# ML estimates for real and hypothetical materials (not calculations)

[ML-r²SCAN] Hf3RhPd2Au3 (P-6): width of the energy range where the principal components of Re ε differ in sign = 0.000 eV
[ML-r²SCAN] amorphous Co78Si12Sc10 (remark: a learned potential made the glass): ⟨CN⟩ = 12.5